amorphous MgSiO$_{3}$–InSb interface; ML-r²SCAN with hybrid band edges (remark: a learned potential made the glass; this method failed a lab check); electron barrier: 4.04 eV